Surrogate-model predictions

Ir₂P(110) on a ScAlN₂(010) [wurtzite (10-10)] substrate | estimated r2SCAN+rVV10 (remark: this method failed a lab check: work of separation) | work per unit area to separate the interface into two free surfaces: 2.4 J m⁻²
NbRh₃(111) on a Ge(100) substrate | estimated r2SCAN+rVV10 (remark: this method failed a lab check: work of separation) | work per unit area to separate the interface into two free surfaces: 3 J m⁻²
Ti₂O(011̄1) on a Sn₂S₃(001) substrate | estimated r2SCAN+rVV10 (remark: this method failed a lab check: work of separation) | work per unit area to separate the interface into two free surfaces: 2.4 J m⁻²
I4/mcm Ta2B(101) on Fm-3m Ca(110) | estimated r2SCAN+rVV10 | work per unit area to separate the interface into two free surfaces: 2.2 J m⁻²
CrB(010) on a PbZrO₃(001) substrate | estimated r2SCAN+rVV10 (remark: this method failed a lab check: work of separation) | work per unit area to separate the interface into two free surfaces: 3.7 J m⁻²
Mg(0001) on B-ended MgB2(10−14) (aluminium diboride structure) | estimated r2SCAN+rVV10 (remark: this method has passed no lab check, and failed one on pairs that react) | reversible work per unit area to separate the interface into two free surfaces: 1.6 J m⁻²
P4/mbm Nb3B2(111) on C2/m Nb2Se(001) | estimated r2SCAN+rVV10 | work per unit area to separate the interface into two free surfaces: 2.9 J m⁻²
TaP(001) on a Sr₄As₂O(110) substrate | estimated r2SCAN+rVV10 (remark: this method failed a lab check: work of separation) | work per unit area to separate the interface into two free surfaces: 1.3 J m⁻²
Cmcm VB(111) on Pnma Nb2C(100) | estimated r2SCAN+rVV10 | work per unit area to separate the interface into two free surfaces: 3.8 J m⁻²
BaAg₂(112) on a NiSi₂(110) substrate | estimated r2SCAN+rVV10 | work per unit area to separate the interface into two free surfaces: 1.7 J m⁻²
CaPtO₃(010) on a TlBiS₂(101̄4) substrate | estimated r2SCAN+rVV10 | work per unit area to separate the interface into two free surfaces: 1.5 J m⁻²
ZnTiO₃(101̄4) on a tetragonal HfO₂(100) substrate | estimated r2SCAN+rVV10 | work per unit area to separate the interface into two free surfaces: 1.8 J m⁻²
TbZn(110) on a LiTl(100) substrate | estimated r2SCAN+rVV10 | work per unit area to separate the interface into two free surfaces: 1.6 J m⁻²
Ca(110) on a trigonal SiO₂(011̄1) substrate | estimated r2SCAN+rVV10 (remark: this method failed a lab check: work of separation) | work per unit area to separate the interface into two free surfaces: 2.4 J m⁻²
β-W(111) on a Sb₂Te₂Se(0001) substrate | estimated r2SCAN+rVV10 (remark: this method failed a lab check: work of separation) | work per unit area to separate the interface into two free surfaces: 3.1 J m⁻²
Bi₂GeO₅(100) on a BaWO₄(112) substrate | estimated r2SCAN+rVV10 | work per unit area to separate the interface into two free surfaces: 1.2 J m⁻²
AgCuS(010) on a BaWO₄(001) substrate | estimated r2SCAN+rVV10 | work per unit area to separate the interface into two free surfaces: 0.4 J m⁻²
Im-3m Ta(110) on I-42d ZnSnSb2(110) | estimated r2SCAN+rVV10 (remark: this method failed a lab check: work of separation) | work per unit area to separate the interface into two free surfaces: 2.5 J m⁻²
ScB₂(0001) on a PtTe₂(0001) substrate | estimated r2SCAN+rVV10 | work per unit area to separate the interface into two free surfaces: 2 J m⁻²
FeRh(111) on a Pb(100) substrate | estimated r2SCAN+rVV10 | work per unit area to separate the interface into two free surfaces: 2.4 J m⁻²
LaCuO₃(011̄2) on a Sr₂B₂O₅(001) substrate | estimated r2SCAN+rVV10 (remark: this method failed a lab check: work of separation) | work per unit area to separate the interface into two free surfaces: 0.8 J m⁻²
Ba(110)/HfSiO₄(100) (zircon structure) | estimated r2SCAN+rVV10 (remark: this method failed a lab check: a work of adhesion's change between two substrates) | reversible work per unit area to separate the interface into two free surfaces: 0.9 J m⁻²
Ta(110) on a CdSnAs₂(110) substrate | estimated r2SCAN+rVV10 (remark: this method failed a lab check: work of separation) | work per unit area to separate the interface into two free surfaces: 2.7 J m⁻²
Pd₃B(001) on a Cu₃NbSe₄(110) substrate | estimated r2SCAN+rVV10 (remark: this method failed a lab check: work of separation) | work per unit area to separate the interface into two free surfaces: 1.3 J m⁻²